Ta3Ir4 in Cmm2; ML-r²SCAN; free-carrier plasma energy without interband screening 3.14 eV
trigonal Cs2Sn2SbAs in P3m1; ML-r2SCAN+rVV10; E(VB) − E(VB−1) 0.276 eV
triclinic barium disilicate in P-1; ML-r2SCAN shifted to the HSE06 gap; direct optical absorption onset E_onset at 1 μm⁻¹ 7.20 eV
monoclinic KAsP2S6 in P2_1; ML-r2SCAN+rVV10 and r2SCAN; centre of the most intense infrared absorption band 584 cm-1